Compound & Functional & Remark & Valence offset (film less substrate) [eV] \\
\hline
cubic Xe (111)/monoclinic Bi$_2$O$_3$ (10$\bar{1}$) heterointerface & ML-r2SCAN+rVV10 with HSE06 band edges & - & -2.6 \\
orthorhombic NdGaO$_3$ (110)/PbFCl-type BaHCl (001) heterointerface & ML-r2SCAN+rVV10 with HSE06 band edges & 4f levels left out & -1.3 \\
cubic antiperovskite Ca$_3$PN (100)/monoclinic BaNb$_2$O$_6$ (010) heterointerface, coincidence cell 2 & ML-r2SCAN+rVV10 with HSE06 band edges & - & 3.8 \\
I-42d AgGaSe2(101) on Pmc21 ScAlN2(010) [wurtzite (10-10)], fit 2 & ML-r2SCAN+rVV10 with HSE06 band edges & - & 0.7 \\
cubic C (110)/tetragonal BaS$_3$ (100) heterointerface, coincidence cell 2 & ML-r2SCAN+rVV10 with HSE06 band edges & - & -0.7 \\
hexagonal K$_3$Bi (10$\bar{1}$0)/orthorhombic Sr$_2$PdO$_3$ (001) heterointerface & ML-r2SCAN+rVV10 with HSE06 band edges & - & 1.3 \\
cubic InSb (110)/c-BN (110) heterointerface & ML-r2SCAN+rVV10 with HSE06 band edges & - & 2.7 \\
tetragonal Ba$_2$SnO$_4$ (001)/rhombohedral CuInO$_2$ (01$\bar{1}$2) heterointerface & ML-r2SCAN+rVV10 with HSE06 band edges & - & -1.5 \\
Ruddlesden-Popper Ca$_3$Ti$_2$O$_7$ (100)/cubic SrMnO$_3$ (100) heterointerface & ML-r2SCAN+rVV10 with HSE06 band edges & - & -0.6 \\
GaSe (0001) [P6$_3$/mmc]/trigonal BiPO$_4$ (10$\bar{1}$0) heterointerface & ML-r2SCAN+rVV10 with HSE06 band edges & - & 3.2 \\
rhombohedral KHoS$_2$ (10$\bar{1}$4)/hexagonal BN (0001) heterointerface & ML-r2SCAN+rVV10 with HSE06 band edges & 4f levels left out & 1.5 \\
Fm-3m HfO2(111) on Pnna BiNbO4(100) & ML-r2SCAN+rVV10 with HSE06 band edges & - & 0.1 \\
Fm-3m LaN(100) on P63mc MgTe(10-10) & ML-r2SCAN+rVV10 with HSE06 band edges & - & 0.5 \\
cubic KBr (100)/rhombohedral LaAlO$_3$ (10$\bar{1}$4) heterointerface & ML-r2SCAN+rVV10 with HSE06 band edges & - & 0.0 \\
Pna21 ZnGeN2(010) on Pbam PbZrO3(001) & ML-r2SCAN+rVV10 with HSE06 band edges & - & 0.6 \\
anti-Ruddlesden-Popper Ca$_4$P$_2$O (101)/cubic InP (110) heterointerface & ML-r2SCAN+rVV10 with HSE06 band edges & - & 0.2 \\